A fitted model's guesses for possibly hypothetical materials

ML-DFT (r2SCAN) run on Zn4InCu9Ag4 (space group P-6m2) finished: shear modulus = 32.8 GPa
ML-DFT (r2SCAN) run on Dy₂Al₇B₁₆ (121) surface (space group Pbam) finished: work function = 4.12 eV
ML-r2SCAN+rVV10 run on melt-quenched amorphous C₀.₇₄H₀.₁₇Si₀.₀₉ (density 2.236 g/cm³) (remark: a learned potential made the glass) finished: Young's modulus = 206 GPa
ML-hybrid DFT (HSE06) run on InS (space group Pnnm), F_{S} center (remark: further charges may be stable) finished: transition level above valence band (+1/0) = 1.90 eV
ML-r2SCAN+rVV10 run on Ti3InW5N9 (space group P-6m2), (10-10) surface finished: surface energy = 2.67 J/m²
ML-DFT (r2SCAN) run on LaDy₉Sb₅O₇ (space group C2/m) finished: formation energy = -2.69 eV per atom
ML-r2SCAN+U run on Y₂Hf₂CuGe₂O₁₂ (space group P2/c) (remark: without LO-TO splitting) finished: highest zone-center phonon = 843 cm⁻¹
ML-r2SCAN+rVV10 run on Ca₄As₂O(001)/PtAl(100) (remark: this method failed a lab check) finished: work of separation = 1.54 J/m²
ML-r2SCAN+rVV10 with HSE06 band edges run on V₆C₅(101̄2)/titanium dioxide (101) [I4₁/amd] contact (remark: this method failed a lab check) finished: electron barrier = 0.17 eV
an ML model of the study of adsorption in HSE06 (starting from r2SCAN's structures) run on NbCu₁₁GeMoPt₄ (0001) surface (space group P6₃mc) finished: adsorption energy of CO by HSE06 = -1.37 eV
ML-DFT (r2SCAN) run on (La,Sr)Ox-inserted amorphous SiO₂/HfO₂ (inserted cations: 50% La, 50% Sr) (remark: a learned potential made the glass; this method failed a lab check; the HfO2 is largely crystalline) finished: threshold shift = -0.957 V
ML-r2SCAN+rVV10 run on RaIrSb₂ (space group P4₁22) finished: formation energy = -0.65 eV per atom
ML-DFT (r2SCAN) run on Ag₂GaAlO₄ (space group R3̄m) finished: estimated band gap = 1.50 eV
ML-DFT (r2SCAN) run on HfW₂ on InGaP₂(001) finished: interface energy = 0.05 J/m²
ML-r2SCAN+rVV10 run on Zn(0001) on TaB(101) (CrB structure) (remark: this method failed a lab check) finished: work of separation = 2.67 J/m²
ML-DFT (r2SCAN) run on Ca₂NiAg (space group Amm2) finished: estimated band gap = 0.00 eV
ML-DFT (r2SCAN) run on VIr₃ on InAlP₂(001) finished: interface energy = 0.81 J/m²
ML-DFT (r2SCAN) run on a-Ni₁₁Si₁₆Zr₇₃ (remark: a learned potential made the glass; the modulus is about 15% above a fully relaxed glass's) finished: Young's modulus = 93 GPa
ML-HSE06 + spin-orbit coupling run on ZnS0.125Te0.875/Zn0.5625Cd0.1875Mg0.25Se on InP(001) (remark: this method failed a lab check) finished: electron barrier from the first layer into the second = -0.72 eV
ML-r2SCAN with HSE06 band edges run on CuAl on silicon(111) (remark: this method failed a lab check) finished: electron barrier = 0.59 eV
ML-DFT (r2SCAN) run on ordered Hf₀.₂₅Zr₀.₇₅Co (space group Pmmm) finished: shear modulus = 73 GPa
ML-r2SCAN+rVV10 run on C₁₂H₃₄Cl₂N₂O₂ (space group P1̄) finished: estimated band gap = 6.11 eV
ML-DFT (r2SCAN) run on Tb₃Au₂Mg₂Cd₄ (space group Cmmm) finished: formation energy = -0.52 eV per atom
ML-r2SCAN+U+rVV10 run on ZrFe₅Ni₂Cl₁₈ (space group C2/c) finished: hole mass = 23.9 m_e
ML-r2SCAN with hybrid band edges run on Ti₀.₈Ta₀.₂O₂.₁/SiGe interface (remark: a learned potential made the glass; this method failed a lab check) finished: electron barrier = 0.55 eV
ML-r2SCAN+rVV10 run on FrCs4Cl5 (space group Immm) finished: estimated band gap = 5.20 eV
ML-hybrid DFT (HSE06) run on SiC₄N₄H₁₀ (221̄) surface (space group C2/c), from the bulk band edges finished: ionization energy = 6.80 eV
ML-r2SCAN+rVV10 run on melt-quenched amorphous Al₂O₃-TiO₂-ZrO₂ (31.7 mol% TiO₂ and 30.3 mol% ZrO₂, balance Al₂O₃) (remark: a learned potential made the glass) finished: Young's modulus = 145 GPa
ML-hybrid DFT (HSE06) run on Y2Tl2SnTe4S3 (space group Pnma) finished: estimated band gap = 0.63 eV
ML-DFT (PBEsol) run on BaRuBe₁₂ (110) surface (space group Fm3̄c) finished: work function = 3.46 eV
ML-r2SCAN and r2SCAN+rVV10 run on BiNbF₈ (space group P2₁/m) finished: electronic permittivity = 2.79
ML-RPBE run on Zr₃In₃Co₈Pt₄ (011̄) surface (space group P1̄) finished: adsorption energy of CO by RPBE = -1.55 eV